These calculated values have been blurred a little, so none is exact

| formula | case | method | remark | result |
|---|---|---|---|---|
| α-Al2O3 | Li_Al center | approximate HSE06 | the host may rearrange around Li_Al(+1) | transition level ε(+1/0) measured from the VBM 0.85 eV |
| m-HfO2 | Sc_Hf–Sn_Hf center | approximate HSE06 | - | transition level ε(0/-1) measured from the VBM 0.6 eV |